Surrogate-model predictions

At the ML-predicted HSE06 level, a nearest-neighbor pair of P at a Ge site and a Nb atom occupying a Si site in zinc-blende SiGe (an ordered alloy) (remark: shallow levels aren't counted) shows a transition level above valence band (+1/0) of 0.49 eV. At the estimated HSE06 level, the nearest-neighbour configuration of Pt occupying one Si site and H at an interstitial site in 3C-SiC shows a binding energy (Fermi level at mid-gap) of 1.66 eV.